Estimates for ideal, clean interfaces

Compound  Method  Remark  Result
Fm-3m LaBi(100)/Fm-3m Th(110) junction  surrogate r2SCAN+rVV10  -  ideal work of separation (W_sep) 1.38 J/m²
R-3 CrBr3(0001)/F-43m SiC(111)B junction  surrogate r2SCAN+rVV10  -  ideal work of separation (W_sep) 0.72 J/m²
C2/c Cu6Sn5(100)/F-43m BeSe(110) junction  surrogate r2SCAN+rVV10  this method failed a lab check: work of separation  ideal work of separation (W_sep) 0.69 J/m²
F-43m SiC(110)/Fm-3m CaF2(110) junction  surrogate r2SCAN+rVV10  -  ideal work of separation (W_sep) 1.28 J/m²
Im-3m V(111)/Fm-3m Pt(111) junction  surrogate r2SCAN+rVV10  -  ideal work of separation (W_sep) 5.71 J/m²
Rh(001) deposited on GeO2(101) (rutile type)  surrogate r2SCAN+rVV10  this method failed a lab check: a work of adhesion's change between two substrates  separation work 2.17 J/m²
Cmce CoGe2(110)/Pnnm PtGe2(010) junction  surrogate r2SCAN+rVV10  -  ideal work of separation (W_sep) 2.38 J/m²
R-3m RbLaO2(10-14)/Fd-3m C(110) junction  surrogate r2SCAN+rVV10  -  ideal work of separation (W_sep) 0.65 J/m²
Co(0001) deposited on YB-ended aluminium diboride-structured YB2(11−21)  surrogate r2SCAN+rVV10  this method has passed no lab check, and failed one on pairs that react  separation work 3.87 J/m²
I41/amd YSi2(101)/P4/mmm FePt(001) junction  surrogate r2SCAN+rVV10  -  ideal work of separation (W_sep) 4.79 J/m²
F-43m GaSb(100)/I4/m Ba2CaWO6(110) junction  surrogate r2SCAN+rVV10  -  ideal work of separation (W_sep) 1.43 J/m²
Fd-3m Ti2C(100)/R-3m Ca2PI(10-14) junction  surrogate r2SCAN+rVV10  this method failed a lab check: work of separation  ideal work of separation (W_sep) 1.03 J/m²
Fm-3m ZrB12(100)/I41/a AgTcO4(001) junction  surrogate r2SCAN+rVV10  this method failed a lab check: work of separation  ideal work of separation (W_sep) 2.28 J/m²
P42/nmc Nb4O5(101) on P42/mnm SnO2(110)  surrogate r2SCAN+rVV10  this method failed a lab check: work of separation  ideal work of separation (W_sep) 2.22 J/m²
I4/mmm TaNi2(001)/Ia-3 In2O3(100) junction  surrogate r2SCAN+rVV10  this method failed a lab check: work of separation  ideal work of separation (W_sep) 2.73 J/m²
F-43m TiCoSb(110)/Fm-3m Tl2PtCl6(110) junction  surrogate r2SCAN+rVV10  -  ideal work of separation (W_sep) 1.58 J/m²
P4/nmm TaMoN(001) on I4/mmm WSi2(001)  surrogate r2SCAN+rVV10  -  ideal work of separation (W_sep) 3.55 J/m²
Pnnm CuSe2(101)/P4/nmm BaHBr(001) junction  surrogate r2SCAN+rVV10  this method failed a lab check: work of separation  ideal work of separation (W_sep) 0.45 J/m²
I4/mmm MoSi2(001) on I4/mcm Ta2Ni(211)  surrogate r2SCAN+rVV10  -  ideal work of separation (W_sep) 4.45 J/m²
Pm-3m Ba3SnO(100)/Pa-3 RuSe2(100) junction  surrogate r2SCAN+rVV10  this method failed a lab check: work of separation  ideal work of separation (W_sep) 1.58 J/m²
Cmcm ZrGe2(021)/Fm-3m Co(100) junction  surrogate r2SCAN+rVV10  -  ideal work of separation (W_sep) 3.03 J/m²
Fm-3m Li3Sb(111)/P-3m1 SrMg2Sb2(0001) junction  surrogate r2SCAN+rVV10  -  ideal work of separation (W_sep) 1.19 J/m²
CuZn(110) on TiC(110) (rock salt structure)  surrogate r2SCAN+rVV10  this method has passed no lab check, and failed one on pairs that react  separation work 3.31 J/m²
Cmcm YGe(001)/P4/nmm PrOBr(001) junction  surrogate r2SCAN+rVV10  this method failed a lab check: work of separation  ideal work of separation (W_sep) 0.41 J/m²
Fm-3m LaSb(100)/I4/mmm MoSi2(101) junction  surrogate r2SCAN+rVV10  -  ideal work of separation (W_sep) 1.62 J/m²
Pm-3m Ni3Si(100)/Fm-3m ThN(100) junction  surrogate r2SCAN+rVV10  -  ideal work of separation (W_sep) 3.44 J/m²
R-3m Bi2Te2Se(0001)/R-3m TlBiS2(0001) junction  surrogate r2SCAN+rVV10  -  ideal work of separation (W_sep) 0.26 J/m²
P63/mmc Ti2AlC(0001)/P63/mmc Ti(10-11) junction  surrogate r2SCAN+rVV10  -  ideal work of separation (W_sep) 4.34 J/m²
P-3m1 Sb2Te(0001)/P6/mmm NbAu2(10-11) junction  surrogate r2SCAN+rVV10  -  ideal work of separation (W_sep) 1.35 J/m²
Immm Nb3B4(001)/Fmmm Rb2P3(111) junction  surrogate r2SCAN+rVV10  this method failed a lab check: work of separation  ideal work of separation (W_sep) 1.65 J/m²
Fm-3m CaSe(100)/Fm-3m SrO(100) junction  surrogate r2SCAN+rVV10  -  ideal work of separation (W_sep) 0.5 J/m²
P63/mmc Co(10-10) on F-43m GaAs(110)  surrogate r2SCAN+rVV10  this method failed a lab check: work of separation  ideal work of separation (W_sep) 2.11 J/m²